Machine-learning estimates, not calculations

- monoclinic HfO2, interstitial beryllium atom paired with a calcium-for-hafnium substitution: ML-estimated DFT-HSE06 binding energy (positive means attraction) for (Ca_{Hf}-Be_{i})′′ formed from Ca_{Hf}′′ + Be_{i}^× 0.34 eV